Machine-learning estimates, not calculations

* wurtzite GaN (P63mc), Cu at an interstitial site with Cl on the N sublattice as its nearest neighbour: ML-predicted HSE06 (remark: shallow levels aren't counted) +3/+1 level relative to the VBM 2.04 eV
* hafnon (HfSiO4), Ba at a site normally held by Hf adjacent to In at a site normally held by Hf: surrogate HSE06 (remark: shallow levels aren't counted) ε(+1/0) above the valence band maximum 0.3 eV
* 4H-SiC (P63mc), complex of a Cl atom occupying a C site and F substituting for C: surrogate HSE06 (remark: shallow levels aren't counted) transition level above valence band (+1/0) 2.46 eV
* zinc-blende InP, Ba on In's site next to Cd on In's site: estimated HSE06 (remark: shallow levels aren't counted) (0/-1) level measured from the valence band maximum 0.47 eV
* ZB GaAs, substitutional Se on the As site next to Si occupying one Ga site: ML-estimated HSE06 (remark: shallow levels aren't counted) transition level above valence band (+2/0) 1.11 eV
* bixbyite Y2O3, Mo on Y's site next to Ta on Y's site: estimated HSE06 (remark: shallow levels aren't counted) transition level for +3/+2 relative to the VBM 3.48 eV
* α-Al2O3, complex of Sc at a site normally held by Al and Fe at a site normally held by Al at nearest-neighbour separation: ML-estimated HSE06 (remark: shallow levels aren't counted) ε(+1/0) referenced to the valence band edge 1.21 eV
* rutile SnO2 (P42/mnm), Fe at a Sn site paired with a Ge atom occupying a Sn site: surrogate HSE06 (remark: shallow levels aren't counted) ε(+2/+1) above the valence band maximum 0.28 eV